Approximate values: calculated results with some random noise added.

For the interface separation energy of InGaSb2(100) [zincblende (110)] grown on La2SiO5(010), approximate r²SCAN+rVV10 yields about 1.1 J/m².
Applied to Pm-3m ScPd3(110) on Pnma MoO3(100) (remark: this method failed a lab check: work of separation), approximate r²SCAN+rVV10 gives the interface separation energy as about 1.99 J/m².
We report the approximate r²SCAN+rVV10 interface separation energy for P63/mmc Ti(10-10) on P3121 Te(10-10) (remark: this method failed a lab check: work of separation) as 2.78 J/m².
Approximate r²SCAN+rVV10 interface separation energy for Ag3AsSe3(11-20) grown on TiO2(110) [P42/mnm]: 0.30 J/m².
Turning to Rh2P(110) grown on Pd3Sn(110), the approximate r²SCAN+rVV10 interface separation energy amounts to 2.6 J/m².
